Machine-learning estimates, not calculations

compound	theory	remark	work of separation [J/m²]
Ar(111) (Fm-3m)/Cu2MgSiS4(010) (Pmn21) junction	surrogate r2SCAN+rVV10	-	0.2
HfSiO4(101) (I41/amd)/Cs2GeF6(110) (Fm-3m) junction	surrogate r2SCAN+rVV10	-	0.5
SiC(110) (F-43m)/AgGaTe2(101) (I-42d) junction	surrogate r2SCAN+rVV10	-	1
NbC(100) (Fm-3m)/LaTe(100) (Fm-3m) junction	surrogate r2SCAN+rVV10	-	1.4
Sr(111) in contact with ZrC(110)	surrogate r2SCAN+rVV10	this method has passed no lab check, and failed one on pairs that react	2.4
Fm-3m LaSb(100) on P6/mmm YSi2(10-10)	surrogate r2SCAN+rVV10	-	1.1
Rh(111) in contact with V-terminated VB2(0001)	surrogate r2SCAN+rVV10	this method has passed no lab check, and failed one on pairs that react	6.2
CrSb(10-10) (P63/mmc)/K2SnCl6(110) (Fm-3m) junction	surrogate r2SCAN+rVV10	this method failed a lab check: work of separation	0.7
LaCd(111) (Pm-3m)/NdS(100) (Fm-3m) junction	surrogate r2SCAN+rVV10	-	1.1
ThN(100) (Fm-3m)/TlSbTe2(11-20) (R-3m) junction	surrogate r2SCAN+rVV10	this method failed a lab check: work of separation	1.4
LaPd3(100) (Pm-3m)/TiO(201) (C2/m) junction	surrogate r2SCAN+rVV10	-	2.8
Ru(0001) on NiSi2(111) (fluorite structure)	surrogate r2SCAN+rVV10	this method has passed no lab check, and failed one on pairs that react	4.4